Machine-learning estimates, not calculations

{"compound": "GeO2", "system": "interstitial Mn atoms in charge state +3, α-quartz", "method": "estimated r2SCAN", "energy barrier for diffusion (excluding formation) [eV]": 0.41}
{"compound": "bixbyite Y2O3", "system": "Sc atom at an interstitial site in the +3 charge state", "method": "ML-r2SCAN", "energy barrier for diffusion (excluding formation) [eV]": 1.73}
{"compound": "4H-SiC", "system": "Lu atom occupying a Si site paired with Si on the C site", "method": "ML-estimated HSE06", "defect-pair binding energy for Lu_Si(0) + Si_C(0) → Lu_Si–Si_C(0) [eV]": 0.56}
{"compound": "rutile SnO2", "system": "interstitial Cr atom next to Mg occupying one Sn site", "method": "ML-predicted HSE06", "E_B (neutral) [eV]": 5.66}
{"compound": "zinc-blende SiGe", "system": "one H atom in an interstitial position adjacent to the Ga-on-Ge substitution, an ordered alloy", "method": "ML-estimated HSE06", "binding energy (positive if they attract) (Ga_Ge(-1) + H_i(+1) → Ga_Ge–H_i(0)) [eV]": 0.77}
{"compound": "θ-Al2O3", "system": "P_O substitutional defect directly beside substitutional Cu on the Al site", "method": "ML-estimated HSE06", "remark": "shallow levels aren't counted", "+5/+4 thermodynamic level (from VBM) [eV]": 0.05}
{"compound": "monoclinic HfO2", "system": "extra Ni atom between lattice sites next to a single P atom replacing O", "method": "ML-HSE06", "remark": "shallow levels aren't counted", "thermodynamic charge transition level (+3/+1) from the valence band [eV]": 2.15}
{"compound": "monoclinic ZrO2", "space_group": "P21/c", "system": "Sn-on-Zr substitution directly beside a single Ga atom replacing Zr", "method": "ML-predicted HSE06", "equilibrium binding energy at the host's own trapped hole's level [eV]": 0.2}
{"compound": "AlAs", "space_group": "F-43m", "system": "+1 state of Nb on interstitial sites, zinc-blende", "method": "ML-predicted HSE06", "rate-limiting migration barrier [eV]": 1.8}
{"compound": "hexagonal La2O3", "system": "Cu_La-N_i pair", "method": "estimated HSE06", "pair binding energy (Cu_La(-2) + N_i(+1) → Cu_La–N_i(-1)) [eV]": 1.3}
{"compound": "MgO", "space_group": "Fm-3m", "system": "single Sr atom replacing Mg as a nearest neighbour of one As atom in place of a host O atom", "method": "ML-estimated HSE06", "fixed-charge binding energy for As_O(+5) + Sr_Mg(0) → As_O–Sr_Mg(+5) [eV]": 0.69}
{"compound": "crystalline InGaZnO4, with Ga and Zn ordered in rows", "system": "Sn occupying one Ga site immediately neighbouring substitutional O on the Zn site", "method": "ML-HSE06", "remark": "shallow levels aren't counted", "+1/0 level relative to the VBM [eV]": 2.43}
{"compound": "wurtzite AlN", "system": "complex of the Al vacancy and a N interstitial", "method": "ML-HSE06", "pair binding energy for a Fermi level at mid-gap [eV]": 3.12}
{"compound": "β-Si3N4", "system": "P_Si-Fe_i complex", "method": "ML-estimated HSE06", "binding energy for P_Si(-2) + Fe_i(0) → P_Si–Fe_i(-2) [eV]": 2.33}
{"compound": "cubic Sc2O3", "space_group": "Ia-3", "system": "interstitial Fe next to interstitial H", "method": "ML-HSE06", "remark": "shallow levels aren't counted", "transition level above valence band (+3/+2) [eV]": 2.31}
{"compound": "BN", "space_group": "F-43m", "system": "Hf-on-B substitution in the first coordination shell of the Fe_B substitutional defect", "method": "ML-HSE06", "binding energy with the Fermi level at the valence band's top [eV]": -0.29}
{"compound": "hafnon (HfSiO4)", "system": "Re_Si-Ti_Si pair", "method": "estimated HSE06", "remark": "shallow levels aren't counted", "ε(+3/+2) measured down from the conduction band edge [eV]": 5.03}
{"compound": "diamond cubic Si", "space_group": "Fd-3m", "system": "Cl_i-Fe_i pair", "method": "ML-estimated HSE06", "neutral-state association energy [eV]": 0.7}
{"compound": "bixbyite In2O3", "space_group": "Ia-3", "system": "Se_O substitution paired with substitutional Sn on the In sublattice", "method": "estimated HSE06", "binding energy at E_F = mid-gap [eV]": -0.03}
{"compound": "ZnTe", "space_group": "F-43m", "system": "N migration by the interstitial mechanism, zinc-blende, charge -2", "method": "ML-predicted r2SCAN", "kinetic barrier to long-range diffusion [eV]": 1.02}
{"compound": "fluorite CaF2", "system": "Be_Ca-Br_F complex", "method": "estimated HSE06", "energy gain upon Be_Ca(+2) + Br_F(+2) → Be_Ca–Br_F(+4) [eV]": 1.38}
{"compound": "anatase TiO2", "space_group": "I41/amd", "system": "La on Ti's site next to Mg on Ti's site", "method": "ML-predicted HSE06", "energy released by the reaction La_Ti(0) + Mg_Ti(0) → La_Ti–Mg_Ti(0) [eV]": 0.66}
{"compound": "zinc-blende InP", "system": "Cl_P substitution next to niobium replacing an indium atom", "method": "estimated HSE06", "binding energy (positive if they attract) (Cl_P(0) + Nb_In(0) → Cl_P–Nb_In(0)) [eV]": 0.72}
{"compound": "bromellite (BeO)", "system": "nearest-neighbor pair of a P_Be substitution and Li substituting for Be", "method": "surrogate HSE06", "fixed-charge binding energy (q = +2) [eV]": 1.86}
{"compound": "wurtzite GaN", "system": "complex of substitutional iron on the gallium sublattice and substitutional rhenium on the gallium sublattice", "method": "estimated HSE06", "charge-neutral pair binding energy [eV]": 0.61}
{"compound": "Hf0.5Zr0.5O2 in hafnia's polar orthorhombic form, with Hf and Zr in alternate (001) planes", "system": "Na_Zr-Ta_Zr complex", "method": "ML-predicted HSE06", "remark": "shallow levels aren't counted", "-3/-4 level, VBM-referenced [eV]": 5.52}
{"compound": "antiferrodistortive SrTiO3", "system": "H at an interstitial site paired with Fe on the Ti sublattice at nearest-neighbour distance", "method": "ML-predicted HSE06", "remark": "shallow levels aren't counted", "transition level above valence band (+2/+1) [eV]": 0.73}
{"compound": "α-quartz SiO2", "space_group": "P3221", "system": "Cu_i-Li_i pair", "method": "ML-HSE06", "remark": "shallow levels aren't counted", "+3/+2 charge-state transition energy above the VBM [eV]": 0.89}
{"compound": "zinc-blende BAs", "system": "Y_B-Zr_B pair", "method": "surrogate HSE06", "binding energy (positive if they attract) (between neutral defects) [eV]": 0.17}
{"compound": "Ag", "space_group": "Fm-3m", "system": "Zn migration by the vacancy mechanism, fcc, on Ag's site, paired with a vacancy of Ag", "method": "ML-predicted r2SCAN", "migration barrier [eV]": 0.59}